Note: every value here is a machine-learned estimate of the named method's result; none was calculated or measured. Some random noise has been added.

The impurity-modified work of separation that ML-predicted r2SCAN assigns to the Pt(001)-on-Fe2P-type Pd2Si(11-21) interface carrying Si at 3.8 atoms per nm² (remark: not checked against measurements) is 2.6 J/m2.
The ML-predicted HSE06 interstitial trapping energy for a dopant-vacancy complex of composition B4V in Si after capturing an interstitial Ta atom (remark: all defects neutral) is 4.5 eV.
If ML-predicted r2SCAN is used for Sb occupying one Si site at the buried interface of PtZn-covered SiGe(110) (remark: an idealized interface), the resulting bulk-to-interface transfer energy (dopant energy at the best interface site minus that in the semiconductor) is -0.7 eV.
For an interface between ScSi and SiGe(110) containing one Te atom in place of a host Si atom (remark: an idealized interface), ML-predicted r2SCAN gives the interfacial segregation energy as -3.04 eV.
Checked the ML-predicted HSE06 neutral-pair binding energy for Mg substituting for Si immediately neighbouring C occupying one Si site in SiGe and got about 0.47 eV.
For C on a host lattice site at an interface site in the Cd/Si(110) stack (remark: an idealized interface), the ML-predicted r2SCAN segregation energy per atom (most stable interface position minus a position inside the semiconductor) is about -0.4 eV.
[ML-predicted HSE06] The neutral-state binding energy for the O monovacancy directly beside the Fe interstitial in TiO2 (P42/mnm) is 0.01 eV.
Property: pairing energy (isolated neutral defects minus neutral pair, positive if bound); system: Co on a host lattice site immediately neighbouring W at an interstitial site in C; ML-predicted HSE06 value: 4.4 eV.
Our ML-predicted HSE06 estimate of the neutral-state binding energy for substitutional Bi on the S site adjacent to the Ta_Mo substitutional defect in bulk 2H-MoS2 is 0.1 eV.
According to ML-predicted r2SCAN, the best-site segregation energy (interface minus semiconductor interior) for the Ta_i defect where CoSi meets SiGe(001) (remark: an idealized interface) equals -3.15 eV.
Property: defect-defect binding energy; system: a complex of substitutional Ni on the La site and an extra Ni atom between lattice sites at nearest-neighbour separation in La2O3 (P-3m1) (remark: all defects neutral); ML-predicted HSE06 value: 2.3 eV.
Estimated pair binding energy for the nearest-neighbour configuration of an extra Cr atom between lattice sites and a single Li interstitial in θ-Al2O3 (remark: all defects neutral) (ML-predicted HSE06): 0.03 eV.
The ML-predicted r2SCAN dopant segregation energy (best interface site relative to the semiconductor interior, negative if the interface is preferred) for one vanadium atom in an interstitial position in the interfacial region of YSb/Si(111) (remark: an idealized interface) is -1.6 eV.
In the case of an extra Co atom between lattice sites at the VN/Si(111) interface (remark: an idealized interface), the segregation energy (energy change on moving the dopant from inside the semiconductor to its most stable interface site) from ML-predicted r2SCAN is -0.3 eV.
